A fitted model's guesses.

rhombohedral Ta12Cr(02-21) (space group R-3m)
functional: ML-PBEsol
work function Φ: 4.03 eV

rhombohedral Sr2CuO2Cl (space group R-3m), copper-site vacancy
functional: ML-DD-RSH-CAM
remark: further charges may be stable
charge-state transition level (0/+) referenced to the VBM: 1.18 eV

monoclinic Ga6Sb4Te3 (space group Cc)
functional: ML-r2SCAN+rVV10
average lattice thermal conductivity κ_L at 300 K without isotope scattering (Boltzmann transport equation, r2SCAN): 5.6 W/m·K

triclinic SrCu(CO3)2 (space group P-1)
functional: ML-r²SCAN
electron effective mass m*: 17.2 mₑ

tetragonal NiSb2O4(110) (space group P42/mbc), from the bulk band edges
functional: ML-r2SCAN+U
ionisation energy: 6.68 eV

amorphous aluminum hafnium oxynitride (Al0.69Hf0.31O1.266N0.259)
functional: ML-r2SCAN+rVV10
remark: a learned potential made the glass
tensile modulus: 164 GPa

Hf3Rh5 on In2AsP(001)
functional: ML-r2SCAN with HSE06 band edges
remark: this method failed a lab check
Schottky barrier Φ_n: -0.02 eV

hexagonal Li2O2 (space group P63/mmc), migration of the lithium vacancy, ion charge: 1, path: the easiest
functional: ML-HSE06 on a learned potential's paths
activation barrier for hopping: 0.35 eV

amorphous Ge13Ga27Si11Se49
functional: ML-r2SCAN+D3
remark: a learned potential made the glass
formation energy E_f: -0.37 eV/atom

rhombohedral Sr7Hf(BO3)6 (space group R-3), carbon-on-oxygen substitution
functional: ML-HSE06
remark: further charges may be stable
charge-state transition level (0/+) referenced to the VBM: 2.65 eV

AlAsP (81.25% P)/aluminum arsenide heterostructure grown on GaAs0.375P0.625(001)
functional: ML-HSE06 with spin–orbit coupling
remark: this method failed a lab check
barrier height for electrons going from AlAs0.1875P0.8125 to AlAs: 0.17 eV

rhombohedral CdInAsS (space group R3m), tin-on-cadmium substitution
functional: ML-r2SCAN+rVV10 with HSE06 band edges
remark: further charges may be stable
charge-state transition level (0/+) referenced to the VBM: 0.85 eV

orthorhombic KAuTl (space group Pnma), Tl_Au + Au_Tl antisite pair, charge: 0
functional: ML-r²SCAN
defect formation energy E_form of a closely spaced antisite pair: 0.53 eV

rhombohedral Sc2PtBe3(02-21) (space group R-3m)
functional: ML-r²SCAN
surface formation energy: 1.78 J/m^2

rhombohedral Ca3MoO6 (space group R-3), hydrogen interstitial
functional: ML-HSE06
remark: further charges may be stable
charge-state transition level (0/+) referenced to the VBM: 3.20 eV

triclinic KY2BiAl2Ti2O12 (space group P1)
functional: ML-r2SCAN0
electronic part of the relative permittivity (ε_el): 4.23

cubic VFeGe2 (space group Fm-3m)
functional: ML-r²SCAN
predicted bandgap energy: 0.00 eV

tetragonal C5H12N2O3 (space group P-42m)
functional: ML-HSE06
predicted bandgap energy: 6.63 eV

Ag25Ni4 (space group I-43m)
functional: ML-r²SCAN
shear modulus μ: 31.1 GPa

rhombohedral bismuth (01-12)/cubic rubidium sulfide (111) interface, fit 2
functional: ML-r2SCAN+rVV10 with HSE06 band edges
remark: this method failed a lab check
Schottky barrier Φ_n: 2.07 eV

MgCo2N2 (space group P-3m1), (10-11) surface
functional: ML-PBEsol
surface formation energy: 1.14 J/m^2

monoclinic Ca4Cd2Cu4Sn2Se7S5 (space group Cm)
functional: ML-r²SCAN
static relative permittivity: 13.6

AlGaAs (87.5% Al)/AlGaAs (37.5% Al) heterostructure grown on GaAs(110)
functional: ML-HSE06 with spin–orbit coupling
remark: this method failed a lab check
barrier height for electrons going from Al0.875Ga0.125As to Al0.375Ga0.625As: 0.15 eV

amorphous silicon germanium oxynitride (Si0.72Ge0.28O1.063N0.624)
functional: ML-r2SCAN with HSE06's shift
remark: a learned potential made the glass; this method failed a lab check
predicted E_Tauc: 4.46 eV